# Neural-network predictions for real and hypothetical materials

ML-r²SCAN+rVV10 with HSE06 band edges run on I4/mmm Sr2ZnN2(001) on F-43m AlSb(110) finished: VBO (Sr₂ZnN₂ − AlSb) = 0.31 eV
ML-r²SCAN+rVV10 with HSE06 band edges run on P63mc CdS(11-20) on I-42d LaGaSe2(101) finished: VBO (CdS − LaGaSe₂) = -1.62 eV
ML-r²SCAN+rVV10 run on Br1 Cl1 Ir2 S2 [Pmm2] finished: effective mass (holes) = 0.38 mₑ
ML-HSEsol run on Ca1 Li2 N6 Na2 Si2 Zn2 [Cm] finished: estimated VBM–CBM gap = 3.49 eV
ML-r²SCAN run on Ge2 Mo1 O5 [C2/c] finished: estimated VBM–CBM gap = 0.92 eV
ML-r²SCAN run on Ge1 La1 Rh2 Sb1 [P4/nmm], (101) slab finished: surface energy = 1.17 J/m2
ML-r²SCAN run on Ag4 Sc3 Y1 [R3̄m] finished: modulus of rigidity = 30.7 GPa
ML-r²SCAN with HSE06 band edges run on Nb1 O4 Zr1 [C2/m], Zr self-interstitial (remark: further charges may be stable) finished: (1+/0) level relative to the valence band maximum = 1.37 eV